Rough figures, taken from calculations and perturbed at random.

Entry for monolayer HfNI stacked on monolayer SnS (remark: this method failed a lab check: barrier for holes): approximate r2SCAN+rVV10 with HSE06 band edges valence band offset of the bottom layer with respect to the top layer = 0.23 eV.
The conduction band offset of the top layer with respect to the bottom layer obtained with approximate r2SCAN+rVV10 with HSE06 band edges for monolayer BN stacked on monolayer Ca(OH)2 is about 0.37 eV.
If approximate HSE06 hybrid DFT is used for the Cl–Nb complex (Cl_O–Nb_Zr) in monoclinic ZrO2 (No. 14), the resulting E_bind (energy cost of separating the pair) for Cl_O⁺ + Nb_Zr⁰ -> (Cl_O-Nb_Zr)⁺ is about 0.08 eV.
In the approximate HSE06 hybrid DFT description of the Li–H complex (Li_Zn–H_i) in ZnSe, the E_bind (energy cost of separating the pair) for neutral defects is 2.38 eV.
The E_bind (energy cost of separating the pair) for neutral defects for the Al–O complex (Al_Ge–O_i) in Ge, according to approximate HSE06 hybrid DFT, is about 0.78 eV.
Our approximate r2SCAN meta-GGA estimate of the solute-vacancy binding energy (positive = attractive) for Ni-vacancy-assisted migration of Ni-site Ag in Ni is about 0.20 eV.
Using approximate r2SCAN+rVV10, we find that the work of separation for I41/a SrZnF4(112) on Pnma Cd2GeAs4(001) is 0.7 J m-2.
The entry for the C–Ti complex (C_O–Ti_Hf) in monoclinic HfO2 (No. 14) (remark: C_O–Ti_Hf(+6) may not be converged) records the approximate r2SCAN meta-GGA (6+/4+) CTL above the VBM as 1.2 eV.
The approximate r2SCAN meta-GGA value of the grain boundary segregation energy per defect for a Σ13(320) grain boundary in Mo with S in hole 3 and S for its tight atom is about -1.77 eV.
